The numbers that follow are not calculations or measurements: all are machine-learned estimates of what the specified method would give. Some random noise has been added.

Note on Ni(111) on WO3(010) (monoclinic tungsten trioxide structure) with 2.7 atoms/nm² of F where the two meet (remark: this method failed a lab check: a work of adhesion's change between two substrates): relaxed work of separation (impurity left on the energetically preferred surface) with surrogate r2SCAN+rVV10 is 1.2 J/m2.
Applied to Ta-ended aluminium diboride-type TaB2(0001) coated with Ag(111), with F impurities at 1.0e15 cm⁻² at the boundary (remark: this method has passed no lab check, and failed one on pairs that react), surrogate r2SCAN+rVV10 gives the work of separation after relaxation as 0.8 J/m2.
The surrogate r2SCAN+rVV10 relaxed film-substrate work of separation for the AgMg(110)-on-N-ended Ta2N(11-21) (ε-Fe2N structure) interface carrying 8.8e14 atoms/cm² of H (remark: this method has passed no lab check, and failed one on pairs that react) is 1.3 J/m².
At the surrogate r2SCAN level, the impurity-modified work of separation for fluorite-type CoSi2(111) coated with NiAl(110), with S at 0.56 monolayer coverage at the boundary (remark: not checked against measurements) is 0.6 J/m2.
Evaluating the separation energy per unit area (after relaxation, impurity kept on the side that minimizes the energy) for Fe(110) on B-ended TiB2(0001) (aluminium diboride structure) with F impurities at 1.3e15 cm⁻² between them (remark: not checked against measurements) with surrogate r2SCAN gives about 0.7 J/m².
The entry for Cr(110) on FeB-type TiB(101) with N at 11.5 atoms per nm² between them (remark: this method has passed no lab check, and failed one on pairs that react) records the surrogate r2SCAN+rVV10 relaxed film-substrate work of separation as 3.12 J/m².
Entry for Ni(111) on ZrO2(001) (tetragonal zirconia structure) with a sheet density of 1.3e15 C atoms per cm² where the two meet (remark: this method failed a lab check: a work of adhesion's change between two substrates): surrogate r2SCAN+rVV10 interfacial work of separation = about 0.4 J/m².
Modelling the Li(110)/Mo2C(111) (ζ-Fe2N structure) interface with N at a dose of 5.1e14 cm^-2 (remark: not checked against measurements) with surrogate r2SCAN, one finds that the relaxed adhesion energy (work per area to split the interface, minimized over which surface keeps the impurity) is 2.84 J/m².
For W(110)/WC-ended W2C(110) (ζ-Fe2N structure) with O at 2.5 atoms per nm² between film and substrate (remark: not checked against measurements), the relaxed interfacial work of separation at the surrogate r2SCAN level of theory is 3.8 J/m2.
Surrogate r2SCAN+rVV10 work of adhesion (energy per area to part the interface into relaxed surfaces, leaving the impurity where the energy is lower) for shcherbinaite-type V2O5(001) coated with Cu(001), with 4.1 atoms of Mn per square nanometre at the boundary (remark: this method failed a lab check: a work of adhesion's change between two substrates): 1.57 J/m².
The surrogate r2SCAN number for the relaxed work of adhesion of Au(111)/Ni2Si(210) (Co2Si structure) with 6.4 H atoms per square nanometre between film and substrate (remark: not checked against measurements) is 1.38 J/m².
Result for the Sn(100)/Ta2O5(100) (B-type pentoxide structure) stack with an amount of Si equivalent to 1.08 ML between the layers (remark: not checked against measurements), surrogate r2SCAN level, impurity-modified work of separation: 0.45 J/m2.
With the surrogate r2SCAN functional, the film-substrate work of separation (including relaxation, with the impurity remaining on the surface where it is more stable) for In(101)/Al-ended 211 MAX-type Ta2AlC(0001) with an amount of H equivalent to 0.90 ML between film and substrate (remark: not checked against measurements) works out to 0.55 J/m2.
Checked the surrogate r2SCAN+rVV10 relaxed work of separation (impurity left on the energetically preferred surface) for a film of Ag(111) on rock salt-type TiN(110) with 1.1e15 H atoms per square centimetre at the interface (remark: this method has passed no lab check, and failed one on pairs that react) and got 1.2 J/m².
Surrogate r2SCAN puts the relaxed work of adhesion for a film of Rh(111) on X1 oxyorthosilicate-type La2SiO5(100) with 8.6 atoms/nm² of C at the interface (remark: not checked against measurements) at 0.7 J/m2.
Q: What is the surrogate r2SCAN+rVV10 relaxed separation work for the V(110)/paratellurite-type TeO2(101) boundary decorated with 3.5 H atoms per square nanometre (remark: this method failed a lab check: a work of adhesion's change between two substrates)? A: 4.3 J/m².
The surrogate r2SCAN+rVV10 prediction for the work of separation (relaxed separated slabs minus the joined interface, per unit area, with the impurity on its preferred side) of NiAl(110) bonded to γ-LiAlO2-type LiAlO2(100) with O at 3.9 atoms per nm² in between (remark: this method failed a lab check: a work of adhesion's change between two substrates) is about 0.61 J/m2.
